1. a-In2O3-Ga2O3-WO3 (28.9 mol% Ga2O3 and 24.6 mol% WO3, balance In2O3): ML-r2SCAN (remark: a learned potential made the glass) low-frequency dielectric constant 15
2. ScHf6TaGe16 in Fmm2: ML-r2SCAN bulk modulus K 119 GPa
3. MnRh4Pt4 in I4/mmm, (110) surface: ML-r2SCAN E_vac − EF 5.1 eV
4. Sr3Pd2Ag3 in Cmcm: ML-PBEsol bulk modulus K 49 GPa
5. Al(110) contact to monolayer MoSSe (S side down): ML-r2SCAN+rVV10 unrelaxed interfacial cleavage energy 0.8 J/m2
6. Te6Ti2Ag in P3m1: ML-r2SCAN E_form -0.5 eV/atom
7. Fm-3m KBr(110) on Cc BiScO3(010): ML-r2SCAN+rVV10 with HSE06 band edges band offset VBM(KBr) − VBM(BiScO3) -0.5 eV
8. BaAgScSe3 in R-3m: ML-r2SCAN+rVV10 E_form -1.6 eV/atom
9. Pa3NiAl3Mn2 in I-43m: ML-r2SCAN+rVV10 bulk modulus K 108 GPa
10. interface between amorphous Hf0.8Sc0.2O1.9 and Ge: ML-r2SCAN with hybrid band edges (remark: a learned potential made the glass; this method failed a lab check) ΔEc (Hf0.8Sc0.2O1.9 relative to Ge) 2.7 eV
11. Na3Bi2ScSe6 in C2/m: ML-r2SCAN+rVV10 estimated energy gap 2.0 eV
12. Na12Li4TeW3O20 in P21/c: ML-r2SCAN bulk modulus K 71 GPa